Estimated by a model fitted to DFT

CoAl2O4 (100) covered by Al (110) was studied in ML-estimated r2SCAN+rVV10 (remark: this method failed a lab check: work of separation), where its work of separation equals 2.15 J/m².

Within ML-estimated r2SCAN+rVV10, Nb (110) on a Ta2Si (112) substrate (remark: this method has passed no lab check, and failed one on pairs that react) is found to have a work of separation of 4.38 J/m².